ML-r2SCAN+rVV10 gives Ga2SeS2 (space group Cc, monoclinic) a G of 25.1 GPa. ML-r2SCAN+rVV10 predicts that an antifluorite Ir2P(111)/tetragonal ZnGeP2(110) stack, fit 3 (remark: this method failed a lab check) has an interfacial work of separation of 2.35 J m⁻². ML-DFT (r2SCAN) predicts that Sc16Fe12BPt6 (space group C2/m, monoclinic) has a bulk modulus of 108 GPa. ML-r2SCAN with HSE06's shift predicts that amorphous Hf53Al28Fe19 oxide (remark: a learned potential made the glass; this method failed a lab check) has an estimated Tauc bandgap E_g of 4.44 eV. ML-r2SCAN with HSE06 band edges gives Zr2Ga on ZnO(000-1) (remark: this method failed a lab check) a φ_Bn of -0.01 eV. ML-r2SCAN+rVV10 predicts that the (111) surface of Li2Mg3GeTe3Se2S (space group Cm) has a VBM depth below vacuum of 5.53 eV. ML-r2SCAN+rVV10 gives LiSbH4 (space group P2/m, monoclinic) a hole eff. mass of 0.60 mₑ. ML-DFT (r2SCAN) gives amorphous SiO2/HfO2 with a mixed-oxide dipole layer (50% Sr, 50% Ti) (remark: a learned potential made the glass; this method failed a lab check; the HfO2 is largely crystalline) a Vth change of -0.628 V.